AlGaScON glass (19.5 at.% Al, 18.2 at.% Ga, 5.6 at.% Sc, 39.6 at.% O and 17 at.% N) by ML-HSE (remark: a learned potential made the glass) => predicted gap with tail states 3.67 eV
RuV on amorphous ZrO2 by ML-r²SCAN (remark: a learned potential made the glass) => unrelaxed work of separation 2.99 J/m²
bixbyite thulium(III) oxide, (111) slab, from the bulk band edges by ML-HSE (remark: 4f levels left out) => ionization potential 7.05 eV
amorphous Ga42Sn34In24 oxide by ML-r²SCAN (remark: a learned potential made the glass) => static dielectric constant 13.9
I4/m Ba<sub>2</sub>CaWO<sub>6</sub>(101) with a P6<sub>3</sub>/mmc Zr(10-10) overlayer by ML-r2SCAN+rVV10 with HSE06 band edges (remark: this method failed a lab check) => electron barrier 0.27 eV
KTaO<sub>3</sub>/PbTi<sub>0.25</sub>Sn<sub>0.75</sub>O<sub>3</sub> heterojunction, (001) orientation, at the in-plane lattice constant of SrTiO<sub>3</sub> by an ML model of a dielectric-dependent hybrid with spin–orbit coupling (remark: this method failed a lab check) => electron barrier from the first layer into the second 0.41 eV
CdZnSe2 [Cm], Li on Zn's site by ML-HSE (remark: further charges may be stable) => transition level above valence band (0/-1) 0.03 eV
Pm-3m Mg<sub>3</sub>NF<sub>3</sub>(100) on a F-43m ScPdSb(110) substrate by ML-r2SCAN+rVV10 with HSE06 band edges => valence offset (film less substrate) -3.53 eV
BiI3 [R-3], Pb on Bi's site by ML-r2SCAN+rVV10 with HSE06 band edges (remark: further charges may be stable) => transition level above valence band (+1/0) 0.59 eV
Rh2Sb on Si(110) by ML-r2SCAN with HSE06 band edges (remark: this method failed a lab check) => electron barrier 0.60 eV
Ru<sub>2</sub>Ba<sub>5</sub>KH<sub>13</sub>O [No. 83] by ML-r²SCAN => shear modulus 24.6 GPa
V<sub>2</sub>O<sub>5</sub>(001) (shcherbinaite type) covered by TiAl(101) by ML-r2SCAN+rVV10 with HSE06 band edges => electron barrier 0.33 eV
monolayer SnSe2 on Mo(110) by ML-r2SCAN+rVV10 => unrelaxed work of separation 6.36 J/m²
Mg<sub>2</sub>Sr<sub>2</sub>As<sub>2</sub>O [No. 194] by ML-r2SCAN+rVV10 => formation energy -1.73 eV per atom
BiNiAlSc<sub>2</sub> [No. 65], (010) slab by ML-r²SCAN => adsorption energy of Cl by r2SCAN -1.86 eV
Ti<sub>3</sub>Y<sub>2</sub>Ge<sub>3</sub>F<sub>24</sub> [No. 225] by ML-r²SCAN => mean electron effective mass 25.6 electron masses
CuGaPdO<sub>4</sub>F [No. 2] by ML-r²SCAN => shear modulus 61 GPa
Sn<sub>2</sub>InZn<sub>2</sub>Zr<sub>3</sub>Ca [No. 115] by ML-r²SCAN => plasma frequency 2.35 eV
Fe contact on AlP(110) by ML-r2SCAN with HSE06 band edges (remark: this method failed a lab check) => electron barrier 0.62 eV
As(01-12)/monolayer h-BN contact by ML-r2SCAN+rVV10 with HSE06 band edges (remark: this method failed a lab check) => electron barrier 3.27 eV
hexagonal perovskite Nb<sub>6</sub>CoBa<sub>8</sub>O<sub>24</sub>, (01-12) slab, from the bulk band edges by ML-HSE => ionization potential 5.67 eV
bilayer of SrB<sub>2</sub>S<sub>6</sub> by ML-r2SCAN+rVV10 (remark: this method failed a lab check) => work of separation 0.344 J/m²
Pd<sub>3</sub>RhCr<sub>3</sub> [No. 63] by ML-r²SCAN => plasma frequency 2.89 eV
In<sub>0.5</sub>Al<sub>0.3125</sub>Ga<sub>0.1875</sub>As/AlSb<sub>0.875</sub>As<sub>0.125</sub> heterojunction, (110) orientation, at the in-plane lattice constant of Al<sub>0.875</sub>Ga<sub>0.125</sub>Sb by ML-HSE06 with spin–orbit coupling (remark: this method failed a lab check) => hole barrier from the first layer into the second -0.13 eV
AuK<sub>2</sub>P [No. 63], point defect Yb<sub>Au</sub> by ML-r2SCAN+rVV10 with HSE06 band edges (remark: further charges may be stable) => transition level above valence band (+1/0) 1.07 eV
PdMg [No. 123], (101) slab by ML-RPBE => adsorption energy of CO by RPBE -0.74 eV
yttrium zirconium zinc oxide glass (Zr/(Y+Zr+Zn) = 0.31, Zn/(Y+Zr+Zn) = 0.14) by ML-r2SCAN with HSE06's shift (remark: a learned potential made the glass; this method failed a lab check) => predicted Tauc gap 5.11 eV
LuO<sub>2</sub> [No. 12] by ML-r²SCAN => hole mass 2.11 m_e
Al<sub>2</sub>O<sub>3</sub> with a Ga<sub>3</sub>Mg overlayer by ML-r²SCAN (remark: a learned potential made the glass; this method failed a lab check) => effective work function 3.57 eV
carbon [No. 194], dilute point defect B<sub>C</sub> by ML-r2SCAN+rVV10 => heat of solution from its element 1.04 eV
Bi<sub>2</sub>Mn [No. 164] by ML-r2SCAN+rVV10 => predicted band gap 0.00 eV
P63/mmc Ti3Al(0001) on P63/mmc MnAs(10-11) by ML-r2SCAN+rVV10 (remark: this method failed a lab check) => work of separation 3.11 J/m²